None of the values below was calculated or measured; each is a machine-learned estimate of what the named method would yield. Some random noise has been added.

For a F_i-Cd_Si pair in orthorhombic Si2N2O (Cmc2_1, #36), we find the surrogate HSE06 hybrid DFT binding energy (positive if they attract) (between neutral defects) to be 1.1 eV.
For the defect-pair binding energy of hafnium on the W sublattice next to carbon occupying one Se site in WSe<sub>2</sub> monolayer (remark: all defects neutral), surrogate HSE06 hybrid DFT yields 0.4 eV.
The surrogate HSE06 hybrid DFT functional places the pair binding energy (> 0 is attractive) for neutral pair from neutral constituents for an O vacancy neighboring Al at an interstitial site (V_O–Al_i) in zircon (ZrSiO4) at 2.0 eV.
In surrogate HSE06 hybrid DFT, the association energy for neutral defects (positive if bound) associated with interstitial lithium next to interstitial carbon in beta-Si$_3$N$_4$ is 2.6 eV.
Note that the surrogate HSE06 hybrid DFT binding energy (positive if they attract) (between neutral defects) for a substitutional selenium impurity at the oxygen site complexed with a substitutional vanadium impurity at the titanium site in rutile TiO2 is -0.06 eV.
